1. melt-quenched amorphous Si49Se29Ge17Ga5: ML-r2SCAN+D3 (remark: a learned potential made the glass) predicted gap without tail states 1.58 eV
2. amorphous As39Sb6Se37Te18: ML-r2SCAN+D3 (remark: a learned potential made the glass) predicted gap without tail states 1.37 eV
3. melt-quenched amorphous Te52As20Ge20Se8: ML-HSE (remark: a learned potential made the glass) predicted gap without tail states 1.40 eV
4. melt-quenched amorphous Al0.49Si0.33Sc0.18O0.96N0.47: ML-HSE (remark: a learned potential made the glass) predicted gap with tail states 4.18 eV
5. melt-quenched amorphous As25Te23Ga22S18Ge12: ML-r2SCAN+D3 (remark: a learned potential made the glass) predicted gap without tail states 1.42 eV
6. melt-quenched amorphous Se47Ge33B12Sb8: ML-r2SCAN+D3 (remark: a learned potential made the glass) predicted gap without tail states 1.52 eV
7. amorphous As50Al29Sr21 oxide: ML-r²SCAN (remark: a learned potential made the glass) predicted gap with tail states 3.68 eV
8. melt-quenched amorphous Si0.54Y0.37Ti0.09ON0.54: ML-r²SCAN (remark: a learned potential made the glass) predicted gap with tail states 2.46 eV